Estimated by a model fitted to DFT

Crystal; Method; Remark; Work of separation [J/m²]
P-3m1 ZrTe2(0001) on Pm-3m TbHg(111); estimated r2SCAN+rVV10; -; 1.6
P6/mmm SrPd5 (0001) deposited on R-3m B6As (0001); estimated r2SCAN+rVV10; this method failed a lab check: work of separation; 3.83
I4/m Hf5Te4 (110) deposited on Fd-3m TiW (110) [bcc (110)]; estimated r2SCAN+rVV10; -; 2.24
LaAlO3 (11−20)–CuZn (110) interface; estimated r2SCAN+rVV10; this method failed a lab check: a work of adhesion's change between two substrates; 1.1
P-62m Pd2Si (10-10) deposited on Pm-3m HfRu (100); estimated r2SCAN+rVV10; -; 4.47
P63/mcm Ti5Si3(10-10) on I4/mcm Nb5Ge3(110); estimated r2SCAN+rVV10; -; 4.28
I4/mmm TiH2 (112) deposited on R-3c LaAlO3 (10-14); estimated r2SCAN+rVV10; this method failed a lab check: work of separation; 1.93
Pmmn TaNi3 (010) deposited on P6_3/mmc AuSn (0001); estimated r2SCAN+rVV10; -; 3.48
Im-3m Cr (111) deposited on R-3m PdCoO2 (01-12); estimated r2SCAN+rVV10; -; 3.42
TiN(001) on Ti-ended Ti2SC(0001) (211 MAX structure); estimated r2SCAN+rVV10; this method has passed no lab check, and failed one on pairs that react; 2.83
Fm-3m Ni (100) deposited on Pnma Sb2Se3 (100); estimated r2SCAN+rVV10; this method failed a lab check: work of separation; 2.47
Ta2Si (112)–La (111) interface; estimated r2SCAN+rVV10; this method has passed no lab check, and failed one on pairs that react; 2.92
P6_3/mmc Hf3Al3C5 (0001) deposited on Fm-3m CaF2 (111); estimated r2SCAN+rVV10; this method failed a lab check: work of separation; 1.28
P-3m1 PtSe2 (0001) deposited on Ibam Ba2ZnAs2 (110); estimated r2SCAN+rVV10; this method failed a lab check: work of separation; 0.6
Fm-3m PtSn2 (110) deposited on P-62m Pt2Ge (10-11); estimated r2SCAN+rVV10; -; 2.23
Fm-3m Pd (110) deposited on P-3m1 CaMg2N2 (0001); estimated r2SCAN+rVV10; this method failed a lab check: work of separation; 2.05